monoclinic double perovskite TaDySr2O6(100) surface by ML-r²SCAN+U (remark: 4f levels left out) → ionization potential (IP) 5.70 eV